# Machine-learning estimates (not calculations)

crystal	space group	theory	remark	κ_L,min [W/m·K]
tetragonal MgNi2Zn2	No. 139	ML-DFT (r2SCAN)	probably metallic, and in good metals electrons carry most of the heat	1.0
tetragonal CaLaMg17	No. 99	ML-DFT (r2SCAN)	probably metallic, and in good metals electrons carry most of the heat	0.83
RuTa3Cr8	C2/m	ML-DFT (r2SCAN)	probably metallic, and in good metals electrons carry most of the heat	1.2
cubic NTi	No. 225	ML-DFT (r2SCAN)	probably metallic, and in good metals electrons carry most of the heat	2.8